Estimated by a model fitted to DFT

| compound | space group | case | method | result |
|---|---|---|---|---|
| β-Ga2O3 | - | Cu on Ga's site next to Li on Ga's site | surrogate HSE06 | binding energy in the neutral charge state 1.04 eV |
| rock-salt MgO | - | Sn_Mg-K_i pair | ML-HSE06 | association energy for Sn_Mg(+2) + K_i(+1) → Sn_Mg–K_i(+3) -0.81 eV |
| rutile TiO2 | - | complex of silicon in place of one titanium atom and a H_i interstitial | ML-HSE06 | neutral-state association energy 0.16 eV |
| wurtzite ZnO | P63mc | S on O's site next to Sn on Zn's site | estimated HSE06 | binding energy (positive if they attract) (S_O(0) + Sn_Zn(+1) → S_O–Sn_Zn(+1)) -0.08 eV |
| rhombohedral LaAlO3 | R-3c | Zn substituting for Al in the first coordination shell of P on the O sublattice | ML-estimated HSE06 | binding energy (positive if they attract) (between neutral defects) 2.26 eV |
| α-Al2O3 | R-3c | nearest-neighbor pair of a H_i interstitial and In replacing an Al atom | estimated HSE06 | charge-conserving binding energy for In_Al(0) + H_i(-1) → In_Al–H_i(-1) 0.57 eV |
| monoclinic HfO2 | - | nearest-neighbor pair of a Sn_Hf substitution and a C_Hf substitution | estimated HSE06 | energy lowering upon pairing, C_Hf(+1) + Sn_Hf(0) → C_Hf–Sn_Hf(+1) 0.46 eV |
| monoclinic ZrO2 | - | Al replacing a Zr atom paired with substitutional S on the O sublattice | ML-predicted HSE06 | binding energy (positive if they attract) (Al_Zr(-1) + S_O(0) → Al_Zr–S_O(-1)) 1.24 eV |
| zinc-blende GaAs | - | Lu_Ga-Li_i pair | estimated HSE06 | binding energy (positive if they attract) (Fermi level at the valence band's top) 0.09 eV |
| hexagonal La2O3 | P-3m1 | C_O substitutional defect immediately neighbouring one Se atom in place of a host O atom | ML-estimated HSE06 | binding energy (positive if they attract) (C_O(+6) + Se_O(+2) → C_O–Se_O(+8)) -0.68 eV |
| rutile SnO2 | - | nearest-neighbor pair of F on the O site and C replacing an O atom | surrogate HSE06 | binding energy of the +7 complex -1.66 eV |
| wurtzite BeO | - | H_i-Li_i pair | surrogate HSE06 | energy gain upon H_i(+1) + Li_i(+1) → H_i–Li_i(+2) -0.64 eV |
| β-Si3N4 | P63/m | Mn on Si's site next to interstitial Li | estimated HSE06 | energy gain upon Mn_Si(-2) + Li_i(0) → Mn_Si–Li_i(-2) 1.34 eV |
| α-quartz SiO2 | - | substitutional copper on the silicon sublattice paired with selenium substituting for oxygen | ML-estimated HSE06 | binding energy in the neutral charge state 4.54 eV |
| diamond cubic Si | Fd-3m | interstitial Cl in the first coordination shell of one Ge atom in place of a host Si atom | ML-predicted HSE06 | binding energy with pair and constituents neutral -0.05 eV |
| wurtzite GaN | - | S_N-Cr_i pair | ML-predicted HSE06 | pair binding energy (S_N(+1) + Cr_i(+3) → S_N–Cr_i(+4)) -1.78 eV |
| zinc-blende InP | F-43m | complex of a vacancy on the P sublattice and Ta on the In sublattice at nearest-neighbour separation | ML-HSE06 | charge-conserving binding energy for Ta_In(+2) + v_P(+1) → Ta_In–v_P(+3) -0.42 eV |
| antiferrodistortive SrTiO3 | - | substitutional Al on the Ti sublattice next to Te on the O site | surrogate HSE06 | binding energy evaluated at mid-gap 0.35 eV |
| zinc-blende GaP | - | nearest-neighbor pair of interstitial beryllium and zirconium replacing a gallium atom | ML-predicted HSE06 | association energy for Zr_Ga(-1) + Be_i(0) → Zr_Ga–Be_i(-1) 0.66 eV |
| zinc-blende SiGe | F-43m | Mn interstitial immediately neighbouring a vacancy left by a missing Si atom, an ordered alloy | surrogate HSE06 | binding energy of the neutral pair 2.58 eV |
| BN | F-43m | substitutional Zn on the B site immediately neighbouring substitutional Sc on the B site | surrogate HSE06 | binding energy when E_F lies at the valence band's top 0.49 eV |
| orthorhombic Si2N2O | - | Na_i defect with the P-on-Si substitution as its nearest neighbour | ML-HSE06 | pair binding energy at total charge +2 -0.77 eV |
| zinc-blende ZnSe | F-43m | nearest-neighbour configuration of one Re atom in place of a host Zn atom and the In_Zn substitutional defect | ML-predicted HSE06 | binding energy (positive if they attract) (In_Zn(+1) + Re_Zn(+2) → In_Zn–Re_Zn(+3)) -0.58 eV |
| hafnon (HfSiO4) | - | Sr occupying one Si site with Al on the Si sublattice as its nearest neighbour | estimated HSE06 | charge-neutral pair binding energy 1.04 eV |
| cubic Y2O3 | Ia-3 | complex of titanium replacing an yttrium atom and a zirconium atom occupying an yttrium site | estimated HSE06 | energy released by the reaction Ti_Y(+1) + Zr_Y(+1) → Ti_Y–Zr_Y(+2) -0.02 eV |
| diamond-cubic Ge | Fd-3m | vanadium (V, which isn't a vacancy) on Ge's site next to interstitial N | ML-estimated HSE06 | binding energy (positive if they attract) (vanadium_Ge(-1) + N_i(0) → vanadium_Ge–N_i(-1)) 0.99 eV |
| bulk 2H-WSe2 | - | nearest-neighbor pair of a Mn interstitial and Ti on the W site | ML-predicted HSE06 | binding energy for Ti_W(-2) + Mn_i(+2) → Ti_W–Mn_i(0) 1.92 eV |
| C | Fd-3m | Sr on the C sublattice as a nearest neighbour of the Be-on-C substitution | ML-estimated HSE06 | complex binding energy for total charge 0 6.3 eV |
| cubic CaF2 | - | nearest-neighbor pair of an extra, interstitial potassium atom and oxygen on the fluorine site | estimated HSE06 | binding energy in the neutral charge state 6.07 eV |
| zinc-blende CdTe | F-43m | nearest-neighbor pair of P substituting for Te and B substituting for Cd | ML-estimated HSE06 | binding energy with the Fermi level at mid-gap 0.38 eV |
| 2H-WS2 | P63/mmc | Al on W's site next to a vacancy of W | surrogate HSE06 | binding energy (attraction positive) for Al_W(-2) + v_W(-1) → Al_W–v_W(-3) 0.41 eV |
| rutile GeO2 | P42/mnm | Sc_Ge-Si_Ge pair | surrogate HSE06 | binding energy (positive if they attract) (Fermi level at the valence band's top) 0.34 eV |